Estimates for ideal, clean interfaces

At the ML-predicted r2SCAN+rVV10 level, P63/mmc Ti2AlC(0001) on P6/mmm ScB2(0001) shows a work of separation per unit area of 8.54 J/m2.

According to ML-predicted r2SCAN+rVV10, V(110) bonded to Pd2Si(10−11) (Fe2P type) (remark: this method has passed no lab check, and failed one on pairs that react) has an interface separation energy of 3.94 J/m2.

At the ML-predicted r2SCAN+rVV10 level, a cubic Ca3SnO(100)/cubic Ca3BiN(100) stack shows a work of separation per unit area of 2.36 J/m2.

At the ML-predicted r2SCAN+rVV10 level, a γ-AgI(110)/cubic GaP(110) stack shows a work of separation per unit area of 0.63 J/m2.

At the ML-predicted r2SCAN+rVV10 level, an orthorhombic Fe3Al2Si4(021)/body-centered tetragonal In(110) stack shows a work of separation per unit area of 1.79 J/m2.

At the ML-predicted r2SCAN+rVV10 level, a rhombohedral CuRhO2(01-12)/orthorhombic Zn2SnO4(001) [spinel (100)] stack shows a work of separation per unit area of 2.45 J/m2.

According to ML-predicted r2SCAN+rVV10, a fcc Au(110)/hexagonal Zr3Al3C5(0001) stack has a work of separation per unit area of 2.85 J/m2.

According to ML-predicted r2SCAN+rVV10, a cubic ZrB12(100)/rhombohedral ZnSnF6(01-12) stack (remark: this method failed a lab check: work of separation) has a work of separation per unit area of 1.09 J/m2.